At the ML-r2SCAN level, V24CrFe7Cu8 (space group P-3m1) shows an RMS Fermi velocity of 1.9 ×10⁵ m/s.